Estimates from a network trained on simulations for real and hypothetical materials (not calculations)

## LuB2 on O-terminated diamond(110)
ML-r2SCAN with HSE06 band edges results
remark: this method failed a lab check
ΦBn: 3.04 eV